At the ML-HSE06 level, lithium calcium aluminum silicide (LiCa2AlSi2) [No. 7] shows an estimated bandgap of 0.33 eV. At the ML-r2SCAN level, AuGa [Pm-3m] (remark: without LO-TO splitting) shows a highest-frequency Γ mode without LO–TO splitting of 135 cm⁻¹. At the ML-r2SCAN+rVV10 level, amorphous Se55Ge24Te21 (remark: a learned potential made the glass) shows an energy of formation ΔE_f of -0.11 eV/atom. According to ML-r2SCAN+rVV10, tin telluride (SnTe2) [No. 164] has a mean linear CTE at 300 K of 14.4 10⁻⁶/K. According to ML-r2SCAN, barium ruthenium niobium sulfide (Ba2RuNbS6) [No. 8] has a bulk modulus B of 50.3 GPa. At the ML-r2SCAN level, Fe4Co2Po9 [No. 157] shows a modulus of rigidity of 13.4 GPa. At the ML-r2SCAN+U+rVV10 level, Pb2VCl6 [R-3] shows an estimated bandgap of 1.91 eV. According to ML-r2SCAN+rVV10, amorphous Hf78Nb12Ta10 oxide (remark: a learned potential made the glass) has an energy of formation ΔE_f of -3.55 eV/atom. At the ML-r2SCAN+rVV10 level, tetragonal AgAlSe2 (101) deposited on tetragonal Zr3GeO8 (001) (remark: this method failed a lab check) shows an interface separation energy of 0.88 J/m². According to ML-r2SCAN, SmThCAs(10-14) surface [No. 160] has an adsorption energy E_ads of H at the r2SCAN level of -0.87 eV. At the ML-r2SCAN level, Na3Ca3Sc2TaO10(010) surface [No. 1] shows an E_vac − E_VBM of 4.61 eV. At the ML-r2SCAN level, calcium dissolved at low concentration in fcc Ag shows a solution energy relative to the elemental solute of -0.38 eV. According to ML-r2SCAN+rVV10, amorphous Zr44Ni28Y28 oxide (remark: a learned potential made the glass) has an energy of formation ΔE_f of -3.35 eV/atom. According to ML-r2SCAN, the (10-10) face of mercury indium oxide (HgInO2) [No. 194] has a work function of 4.92 eV. According to ML-r2SCAN, the (0001) face of rubidium manganese phosphide (RbMnP) [No. 166] has an E_vac − E_VBM of 1.22 eV. According to ML-r2SCAN+rVV10 with HSE06 band edges, Pnma Ca2Si(100) on P-3m1 CaMg2Sb2(10-11) has a valence band step from CaMg2Sb2 to Ca2Si of 0.48 eV. According to ML-r2SCAN+rVV10, cubic Ge (111) deposited on rhombohedral Th3N4 (0001) (remark: this method failed a lab check) has an interface separation energy of 1.42 J/m². According to ML-r2SCAN, LaScNiSbP [No. 187] has an electrical resistivity at 300 K of 58 micro-ohm cm. At the ML-HSE06 level, carbon substituting for sulfur in Cd4OS3 [No. 31] (remark: further charges may be stable) shows an E(0/-) - E_VBM of 1.51 eV. At the ML-r2SCAN level, intermetallic BaTiOs2 [No. 225] shows a modulus of rigidity of 27.6 GPa. According to an ML model of the study of adsorption in HSE06+D4 (starting from r2SCAN's structures), the (010) face of yttrium gold silicide (Y3Au4Si7) [No. 8] has a ΔE_ads of H (HSE06-D4) of -0.52 eV. According to an ML model of the study of a defect (r2SCAN+rVV10, against HSE06's band edges), phosphorus substituting for tellurium in potassium actinium telluride (KAcTe2) [No. 166] (remark: further charges may be stable) has a defect formation energy at mid-gap under the most favorable growth conditions of 0.86 eV. According to ML-r2SCAN, La2CuHgH6Au5 [No. 115] has a bulk modulus B of 85 GPa. According to ML-HSE06, the (10-12) face of lithium thallium oxide (LiTlO2) [No. 164] (from the bulk band edges) has an E_vac − E_VBM of 6.80 eV. At the ML-r2SCAN level, silicon dissolved at low concentration in Ti [No. 194] shows a solution energy relative to the elemental solute of -1.37 eV. According to ML-r2SCAN, intermetallic Cu2NiV [No. 59] has a bulk modulus B of 185 GPa. At the ML-r2SCAN level, intermetallic InGa2Co3Sn3 [No. 191] shows an electrical resistivity at 300 K of 32.1 micro-ohm cm. According to ML-r2SCAN+rVV10, the HfSiS/ML PtSe2 junction has an unrelaxed work of separation W_sep of 0.30 J/m². At the ML-HSE06 with spin–orbit coupling level, the In0.3125Al0.3125Ga0.375N/AlN heterojunction grown on GaN(0001) (remark: this method failed a lab check) shows a valence band step from AlN to In0.3125Al0.3125Ga0.375N of 0.66 eV. According to ML-r2SCAN, the (201) face of strontium iridium gold silicide (SrIr2AuSi) [No. 129] has a work function of 3.79 eV. According to ML-r2SCAN, intermetallic Y4Cu3Pd [No. 123] has a formation enthalpy of -0.38 eV/atom. According to ML-r2SCAN+rVV10, the AgGeAs2Se6 bilayer (remark: this method failed a lab check) has a separation work of 0.299 J/m².